Machine-learning estimates, not calculations

Formula & Case & Theory & Remark & Result \\
\hline
rutile GeO2 & Al on Ge's site next to Ba on Ge's site & estimated HSE06 & shallow levels aren't counted & 0/-1 thermodynamic level (from VBM) 1.02 eV \\
SiGe, ordered as zinc blende (the real alloy is random) & Cu_Si-Li_i complex & ML-predicted HSE06 & - & binding energy (positive if they attract) (Cu_Si(-1) + Li_i(+1) → Cu_Si–Li_i(0)) 0.65 eV \\